Output of a DFT surrogate.

Task: estimate the ML-HSE06 hybrid DFT result for monoclinic Cs<sub>3</sub>Lu<sub>3</sub>O<sub>11</sub>SrZr<sub>2</sub> (C2/c).
Answer: estimated band gap 4.9 eV

Q: What does ML-r2SCAN+rVV10 with HSE06 band edges give for the tellurium self-interstitial (Te<sub>i</sub>) in orthorhombic Ba<sub>2</sub>BeTe<sub>3</sub> (Pnma) (remark: further charges may be stable)?
A: The (1+/0) defect level above the top of the valence band is 0.3 eV.

Task: estimate the ML-r2SCAN meta-GGA result for a (110)-oriented surface of tetragonal Sb<sub>4</sub>SeZr<sub>5</sub> (I4/mmm).
Answer: work function 3.9 eV

Task: estimate the ML model of a dielectric-dependent hybrid + spin-orbit coupling result for La0.5Bi0.5Al0.75Sc0.25O3/LaAl0.75Sc0.25O3 on BiAl0.75Sc0.25O3(001) (remark: this method failed a lab check).
Answer: valence band offset of the first layer with respect to the second layer 0.4 eV

Task: estimate the ML-r2SCAN meta-GGA result for Hf4Te (P2/c).
Answer: enthalpy of formation -0.2 eV atom⁻¹

Task: estimate the ML-DFT (PBEsol) result for cubic Co<sub>2</sub>FePd (Fm-3m).
Answer: electrical resistivity at 300 K 3.4 micro-ohm cm

Task: estimate the ML-r2SCAN meta-GGA result for a dilute Bi solute in Ta (Im-3m).
Answer: solution enthalpy referenced to the pure solute element 0.7 eV

Q: What does ML-r2SCAN meta-GGA give for orthorhombic GaO<sub>4</sub>Sb (Pnc2) (at 300 K)?
A: The lattice thermal conductivity without isotope scattering is 16 W/mK.

Q: What does ML-r2SCAN meta-GGA give for CaScNi2Ga2 (P-3m1)?
A: The bulk modulus is 78 GPa.

Task: estimate the ML-r2SCAN meta-GGA result for rhombohedral O<sub>6</sub>Sr<sub>2</sub>TaY (R-3).
Answer: conduction-band effective mass 0.8 m0

Task: estimate the ML model of a dielectric-dependent hybrid + spin-orbit coupling result for BaSnO<sub>3</sub>/LaScO<sub>3</sub> on SmScO<sub>3</sub>(001) (remark: this method failed a lab check).
Answer: valence band offset of the first layer with respect to the second layer -0.7 eV

Q: What does ML-r2SCAN meta-GGA give for Hf3Mn3Nb2Zn2Fe2 (P2/c)?
A: The ħω_p is 2.0 eV.

Task: estimate the ML-r2SCAN meta-GGA result for an amorphous SiO<sub>2</sub>/HfO<sub>2</sub> stack with an oxide layer whose cations are 50% beryllium and 50% technetium (remark: a learned potential made the glass; this method failed a lab check; the HfO2 is largely crystalline).
Answer: shift in threshold voltage -0.08 V

Task: estimate the ML-r2SCAN meta-GGA result for cubic AsNiY (P2<sub>1</sub>3).
Answer: ħω_p 1.4 eV

Task: estimate the ML-r2SCAN+rVV10 result for orthorhombic Rb2LiGaP2 (Ibam, no. 72).
Answer: valence-band hole effective mass 1.1 m0

Q: What does ML-r2SCAN+rVV10 give for trigonal SrF<sub>2</sub>·6H<sub>2</sub>O (P321) (remark: without LO-TO splitting)?
A: The ω<sub>max</sub>(Γ) is 3637 cm⁻¹.

Task: estimate the ML-r2SCAN with HSE06's shift result for amorphous Pb82Zr18 oxide (remark: a learned potential made the glass; this method failed a lab check).
Answer: estimated Tauc band gap 2.7 eV

Q: What does ML-r2SCAN meta-GGA give for the interchange of one Sn atom and one Ti atom in hexagonal OSnTi<sub>2</sub> (P6<sub>3</sub>/mmc) (charge: 0)?
A: The close anti-site pair energy is 3.2 eV.

Task: estimate the ML-r2SCAN+rVV10 result for amorphous La86Hf14 oxide (remark: a learned potential made the glass).
Answer: ΔE<sub>form</sub> -3.7 eV atom⁻¹

Task: estimate the ML-r2SCAN+rVV10 result for monoclinic CCaI<sub>2</sub>N<sub>2</sub>Yb (Cm).
Answer: valence-band hole effective mass 40 m0

Q: What does ML-r2SCAN meta-GGA give for cubic Na<sub>12</sub>Tl (Im-3)?
A: The G-modulus is 4.3 GPa.

Q: What does ML-r2SCAN meta-GGA give for amorphous W56B35Fe9 (remark: a learned potential made the glass)?
A: The mass per unit volume is 15.4 g cm⁻³.

Q: What does ML-r2SCAN+rVV10 give for tetragonal CaCu<sub>2</sub>Ga<sub>3</sub>Pt<sub>9</sub> (P4/nbm)?
A: The G-modulus is 65 GPa.

Q: What does ML-r2SCAN meta-GGA give for Y2ScZrO (P4/mmm)?
A: The estimated band gap is 0.0 eV.

Q: What does ML-r2SCAN meta-GGA give for amorphous Sc65Si35 oxynitride with 34% N (remark: a learned potential made the glass)?
A: The estimated E<sub>g</sub> (with band tails) is 3.1 eV.

Task: estimate the ML-r2SCAN meta-GGA result for ErIrZr2 (Fm-3m).
Answer: Drude plasma frequency calculated with r2SCAN 4.6 eV

Task: estimate the ML-r2SCAN meta-GGA result for the NbAl/amorphous HfO<sub>2</sub> interface (remark: a learned potential made the glass).
Answer: work per unit area to separate the interface without relaxation 2.1 J/m^2

Task: estimate the ML-r2SCAN+U result for a (01-12)-oriented surface of rhombohedral Na<sub>2</sub>O<sub>6</sub>PuY (R3) (from the bulk band edges).
Answer: ionization potential (IP) 5.6 eV

Q: What does ML-r2SCAN meta-GGA give for rhombohedral Ag<sub>2</sub>C<sub>2</sub>O<sub>6</sub>Zn (R-3)?
A: The electronic dielectric constant is 3.6.

Q: What does ML-r2SCAN with hybrid band edges give for an amorphous Al<sub>0.5</sub>Ga<sub>0.5</sub>O<sub>0.91</sub>N<sub>0.39</sub> gate dielectric on 1L-MoS<sub>2</sub> (remark: a learned potential made the glass; this method failed a lab check)?
A: The conduction band discontinuity (insulator relative to the semiconductor) is 1.0 eV.

Q: What does ML-r2SCAN meta-GGA give for the interchange of one Ge atom and one Ga atom in tetragonal GaGe<sub>2</sub>Y (P4/nmm) (charge: 0)?
A: The close anti-site pair energy is 0.6 eV.

Q: What does ML-r2SCAN+rVV10 give for a-SiNH (atomic ratio Si:N:H = 67:5:28, 2.151 g/cc) (remark: a learned potential made the glass)?
A: The Young's modulus is 86 GPa.